Estimated by a model fitted to DFT

| compound | space group | case | functional | remark | result |
|---|---|---|---|---|---|
| diamond cubic silicon | Fd-3m | B_Si-F_Si | ML-predicted HSE06 | shallow levels aren't counted | (+1/0) defect level above the top of the valence band 0.75 eV |
| 2H-WS2 | P63/mmc | Sr on W's site next to a vacancy of S | ML-estimated HSE06 | shallow levels aren't counted | (0/−1) defect level above the top of the valence band 0.7 eV |